# Predictions of a model fitted to DFT for materials that may not exist

With ML-r2SCAN+rVV10, we obtain for the AuSn(10-11)/PbS(100) interface (remark: this method failed a lab check) a work of separation per unit area of 0.8 J/m².